# Values estimated by a neural network (not calculations)

Formula  Space group  Case  Theory  Result
LiHgSc3Si3O12  P-1  -  ML-hybrid DFT (HSE06)  predicted E_g^dir 4.65 eV
Ag3Be2In3Po8  P-4  -  ML-r²SCAN+rVV10  longitudinal sound velocity 2.88 km/s
SrCaLa3Zn4Ir9  I4mm  -  ML-DFT (r2SCAN)  reflectance at a wavelength of 650 nm 58.7 %
Ca5B3Sb6  Im-3m  -  ML-DFT (r2SCAN)  ε″ (interband, 5 eV) 7.62
WTaNi14  P4/mmm  -  ML-DFT (r2SCAN)  DOS at E_F 0.89 per eV per atom
Fe3Pt4  I4/mmm  -  ML-DFT (r2SCAN)  ρλ along the worst axis 19.9 ×10⁻¹⁶ Ω m²
Ca4Be5AlAs3P4  Cmce  300 K  ML-DFT (r2SCAN)  median velocity of the phonons responsible for heat conduction 3.26 km/s
Sb4H10Cl2FeN2  C2/c  -  ML-r²SCAN+rVV10  lateral contraction ratio ν 0.304